a (012)-oriented Ba₂MgB₂O₆ surface in No. 14 (from the bulk band edges) was studied in ML-r2SCAN, where its EA equals -0.33 eV.
a (101̄)-oriented Ca₅BaTe₆ surface in No. 12 (from the bulk band edges) was studied in ML-r2SCAN+rVV10, where its EA equals 2.76 eV.
The (100) surface of Ba15CaNb8O36 in P21 (from the bulk band edges) was studied in ML-HSE06, where its EA equals 0.79 eV.
Within ML-r2SCAN, a (110)-oriented Ga₂O₃ surface in No. 114 (from the bulk band edges) is found to have an EA of 4.49 eV.